Estimates for ideal, clean interfaces

| compound | theory | remark | result |
|---|---|---|---|
| Cu (001)/N-terminated Ta2N (0001) (ε-Fe2N type) interface | surrogate r2SCAN+rVV10 | this method has passed no lab check, and failed one on pairs that react | work of separation (WoS) 2.13 J m⁻² |
| tetragonal TiSb2 (112) on a trigonal PtTe2 (0001) substrate | surrogate r2SCAN+rVV10 | - | work of interfacial separation 0.72 J m⁻² |
| hexagonal Mg (0001) on a cubic GaN (110) substrate | surrogate r2SCAN+rVV10 | this method failed a lab check: work of separation | work of interfacial separation 1.58 J m⁻² |
| monoclinic TaSb2 (20-1) on an orthorhombic ZrGe2 (010) substrate | surrogate r2SCAN+rVV10 | - | work of interfacial separation 1.91 J m⁻² |
| tetragonal Y2BiO2 (101) on a hexagonal Li3N (10-10) substrate | surrogate r2SCAN+rVV10 | this method failed a lab check: work of separation | work of interfacial separation 1.55 J m⁻² |
| P63mc InN(11-20) on Pm-3m PbTiO3(110) | surrogate r2SCAN+rVV10 | - | work of interfacial separation 1.4 J m⁻² |
| monoclinic Ni3Sn4 (100) on a hexagonal Sm (0001) substrate | surrogate r2SCAN+rVV10 | - | work of interfacial separation 3.1 J m⁻² |
| orthorhombic Ir3Si4 (100) on a tetragonal TaO2 (100) substrate | surrogate r2SCAN+rVV10 | - | work of interfacial separation 1.67 J m⁻² |
| W (100) [Im-3m] on a tetragonal Cu2ZnSnSe4 (001) substrate | surrogate r2SCAN+rVV10 | this method failed a lab check: work of separation | work of interfacial separation 3.31 J m⁻² |
| monoclinic CuAl (11-2) on a HfO2 (110) [Pca21] substrate | surrogate r2SCAN+rVV10 | this method failed a lab check: work of separation | work of interfacial separation 1.84 J m⁻² |
| P-62m Pd2Si(10-10) on I4/mcm Ni2B(110) | surrogate r2SCAN+rVV10 | - | work of interfacial separation 3.74 J m⁻² |
| Pb (111)/CaTiO3 (100) (orthorhombic perovskite type) interface | surrogate r2SCAN+rVV10 | this method failed a lab check: a work of adhesion's change between two substrates | work of separation (WoS) 0.43 J m⁻² |
| F-43m CuBr(110) on Pmc21 ScAlN2(110) [wurtzite (10-10)] | surrogate r2SCAN+rVV10 | - | work of interfacial separation 0.97 J m⁻² |
| trigonal ZrTe2 (0001) on a hexagonal Na3Sb (10-10) substrate | surrogate r2SCAN+rVV10 | this method failed a lab check: work of separation | work of interfacial separation 0.43 J m⁻² |
| cubic KTaO3 (110) on a trigonal Mg3Sb2 (0001) substrate | surrogate r2SCAN+rVV10 | - | work of interfacial separation 1.14 J m⁻² |
| cubic PaIr3 (100) on a tetragonal HfO2 (001) substrate | surrogate r2SCAN+rVV10 | this method failed a lab check: work of separation | work of interfacial separation 1.84 J m⁻² |
| P4/mmm TiAl(101) on Pnma Mg2SiO4(100) | surrogate r2SCAN+rVV10 | this method failed a lab check: work of separation | work of interfacial separation 1.12 J m⁻² |
| hexagonal AuSn (10-11) on an orthorhombic Rh2S3 (100) substrate | surrogate r2SCAN+rVV10 | this method failed a lab check: work of separation | work of interfacial separation 1.43 J m⁻² |
| tetragonal BAsO4 (100) on a cubic MgO (100) substrate | surrogate r2SCAN+rVV10 | - | work of interfacial separation 0.51 J m⁻² |
| Ni(001) on ZrO2(001) (tetragonal zirconia structure) | surrogate r2SCAN+rVV10 | this method failed a lab check: a work of adhesion's change between two substrates | work of separation (WoS) 1.71 J m⁻² |
| P4/nmm HfSiS(001) on I4/mcm BaTe2(101) | surrogate r2SCAN+rVV10 | this method failed a lab check: work of separation | work of interfacial separation 0.38 J m⁻² |
| Re (0001)/KBr (110) (rock salt type) interface | surrogate r2SCAN+rVV10 | this method failed a lab check: a work of adhesion's change between two substrates | work of separation (WoS) 0.48 J m⁻² |
| I4/mmm VNi3(112) on P63/mmc MnTe(10-12) | surrogate r2SCAN+rVV10 | this method failed a lab check: work of separation | work of interfacial separation 2.22 J m⁻² |
| cubic C (100) on a cubic Ba2MgWO6 (100) substrate | surrogate r2SCAN+rVV10 | - | work of interfacial separation 2.48 J m⁻² |